1. glassy niobium titanium silicon germanium oxide (Nb0.59Ti0.15Si0.13Ge0.13O2.295): ML-r²SCAN (remark: a learned potential made the glass) static relative permittivity 16.7
2. a-Se<sub>0.67</sub>Ge<sub>0.2</sub>As<sub>0.13</sub>: ML-r²SCAN (remark: a learned potential made the glass) static relative permittivity 8.5
3. amorphous Ge59S20Se21: ML-r²SCAN (remark: a learned potential made the glass) static relative permittivity 20.3
4. amorphous Al52Fe48 oxide: ML-r²SCAN (remark: a learned potential made the glass) static relative permittivity 11.5
5. a-Te<sub>0.46</sub>Se<sub>0.33</sub>Si<sub>0.13</sub>Sb<sub>0.08</sub>: ML-r²SCAN (remark: a learned potential made the glass) static relative permittivity 18.4
6. amorphous Hf64Si25Zr11 oxide: ML-r²SCAN (remark: a learned potential made the glass) static relative permittivity 14.5
7. a-Pb<sub>0.54</sub>Ga<sub>0.46</sub>O<sub>1.23</sub>: ML-r²SCAN (remark: a learned potential made the glass) static relative permittivity 16.8
8. a-Pb<sub>0.58</sub>Bi<sub>0.28</sub>W<sub>0.14</sub>O<sub>1.42</sub>: ML-r²SCAN (remark: a learned potential made the glass) static relative permittivity 21.2
9. a-Si<sub>0.79</sub>Ca<sub>0.09</sub>P<sub>0.07</sub>Y<sub>0.05</sub>O<sub>x</sub>: ML-r²SCAN (remark: a learned potential made the glass) static relative permittivity 5.07
10. amorphous Hf73Y25Si2 oxynitride with 35% N: ML-r²SCAN (remark: a learned potential made the glass) static relative permittivity 22.1
11. a-Ge<sub>0.64</sub>Al<sub>0.23</sub>Zr<sub>0.13</sub>O<sub>1.89</sub>: ML-r²SCAN (remark: a learned potential made the glass) static relative permittivity 8.5
12. a-TaNbO<sub>x</sub> (Ta:Nb = 87:13): ML-r²SCAN (remark: a learned potential made the glass) static relative permittivity 20.1